Predictions of a model fitted to DFT for possibly hypothetical materials (not simulated directly):

full-Heusler Co2FeAl (111) on top of cubic Sc3InN (110) was studied in ML-r2SCAN+rVV10 (remark: this method failed a lab check), where its work of separation equals 3.65 J/m². monoclinic I2Sb2Zr (C2/m) was studied in ML-r2SCAN+rVV10, where its hole mass equals 0.81 m_e. amorphous P0.9Sc0.1O2.4 on 4H-SiC was studied in ML-r2SCAN with hybrid band edges (remark: a learned potential made the glass; this method failed a lab check), where its electron barrier equals 4.65 eV. Within ML-r2SCAN+rVV10, the orthorhombic AgCs2SbTe4(112) surface (Fddd) is found to have an ionization energy of 4.48 eV. the NbSe2/ML SnS2 junction was studied in ML-r2SCAN+rVV10, where its unrelaxed work of separation equals 0.24 J/m². Si on C's site in H17C32S6N9 (P-1) was studied in ML-HSE06 (remark: further charges may be stable), where its transition level above valence band (+1/0) equals 0.12 eV. Within ML-r²SCAN, amorphous Mg47Si25Ta19Al9 oxide (remark: a learned potential made the glass) is found to have a formation energy of -2.96 eV/atom. Within ML-r2SCAN+rVV10, amorphous Ge29Te32Se39 (remark: a learned potential made the glass) is found to have a Young's modulus of 17.6 GPa. RuAl (110)/Pb-terminated PbTiO3 (100) (tetragonal perovskite type) was studied in ML-r2SCAN+rVV10 (remark: this method failed a lab check), where its work of separation equals 1.05 J/m². the hexagonal AuGdSn(10-10) surface (P63mc) was studied in an ML model of the study of adsorption in HSE06 (starting from r2SCAN's structures), where its adsorption energy of F by HSE06 equals -2.58 eV. amorphous 27.5Ta2O5·25.2La2O3·47.3SiO2 was studied in ML-r2SCAN+rVV10 (remark: a learned potential made the glass), where its Young's modulus equals 78 GPa. triclinic AsBe2P3Sn2 (P-1) was studied in ML-r²SCAN, where its formation energy equals -0.28 eV/atom. amorphous Ge29As41Te22Se8 was studied in ML-r2SCAN+D3 (remark: a learned potential made the glass), where its estimated gap without tail states equals 1.14 eV. Within an ML model of a learned potential, amorphous Ge18As9S49Te24 is found to have a density of 3.55 g/cm³. the tetragonal InPd2Y3(112) surface (P4/mmm) was studied in ML-r²SCAN, where its work function equals 3.29 eV. Within ML-r2SCAN+rVV10, tetragonal Sn (101) on top of rhombohedral YOF (0001), coincidence cell 2 (remark: this method failed a lab check) is found to have a work of separation of 0.31 J/m².